monoclinic Rb2Ge3F9 (space group C2/m, No. 12) was studied in ML-DFT-r2SCAN, where its elastic shear modulus equals 8.7 GPa.

Within ML-r2SCAN+rVV10, a neutral tellurium vacancy in rhombohedral Ca4YAsTe4 (space group R3m, No. 160) (Te-rich regime) is found to have a ΔE_f of 4.27 eV.

Within ML-DFT-r2SCAN, tetragonal Bi2NiO4 (space group P42/mbc, No. 135) (remark: without LO-TO splitting) is found to have a highest phonon wavenumber at q = 0 (without LO–TO splitting) of 641 1/cm.

Within ML-r2SCAN+rVV10, monoclinic C18H10Cl2N2O4 (space group P21/c, No. 14) is found to have an effective mass of electrons of 5.6 m₀.

Within ML-DFT-r2SCAN, amorphous SiO2/HfO2 with a mixed-oxide dipole layer (75% Mo, 25% Yb) (remark: a learned potential made the glass; this method failed a lab check; the HfO2 is largely crystalline) is found to have a ΔV_th of -0.181 V.

Within an ML model of a learned potential, amorphous Ti67Se33 oxide is found to have a mass per unit volume of 4.05 g/cm3.

Within ML-DFT-r2SCAN, tetragonal U2Co2Zn5Ge4(001) (space group I4/mmm, No. 139) is found to have a r²SCAN adsorption energy of CO of -1.02 eV.

Cu(001) on top of fluorite-type CdF2(110) was studied in ML-r2SCAN+rVV10 with HSE06 band edges, where its electron barrier height equals 0.69 eV.

tetragonal FeMn2N3(100) (space group P4/nmm, No. 129) was studied in ML-DFT-r2SCAN, where its E_surf equals 1.24 J m-2.

Within ML-r2SCAN+rVV10, a-N85H15 (mass density 2.113 g cm⁻³) (remark: a learned potential made the glass) is found to have a ΔE_f of 0.02 eV per atom.

Within ML-r2SCAN+rVV10, F-43m GaAs(110) on I4/mmm Ca2ZnN2(001) (remark: this method failed a lab check) is found to have a work of separation (WoS) of 0.51 J m-2.

Within ML-DFT-r2SCAN, the AlGaN2(10-10)–Ca2N interface is found to have a γ_int of 0.57 J m-2.